Surrogate-model predictions

| compound | space group | system | functional | remark | result |
|---|---|---|---|---|---|
| HfO2 | Pca21 | W occupying one Hf site in the first coordination shell of the P_Hf substitutional defect | ML-predicted HSE06 | shallow levels aren't counted | -4/-5 level below the conduction band minimum 0.66 eV |
| 4H-SiC | P63mc | C substituting for Si paired with substitutional Ti on the Si site at nearest-neighbour distance | ML-predicted HSE06 | shallow levels aren't counted | transition level below conduction band (0/-1) 0.31 eV |
| diamond cubic Si | Fd-3m | first-neighbour pair formed by Sb on the Si sublattice and one Li atom in place of a host Si atom | ML-estimated HSE06 | shallow levels aren't counted | transition level for +1/0 relative to the VBM 0.08 eV |
| alpha-GaN | - | C on Ga's site next to Te on N's site | ML-HSE06 | - | binding energy (positive if they attract) (Fermi level at the valence band's top) 0.72 eV |
| θ-Al2O3 | - | one Te atom in place of a host O atom and one C atom in place of a host O atom on neighbouring sites | surrogate HSE06 | - | binding energy of the pair in charge state +4 1.64 eV |
| monoclinic ZrO2 | - | La on Zr's site next to P on O's site | ML-estimated HSE06 | - | complex binding energy for total charge +4 1.46 eV |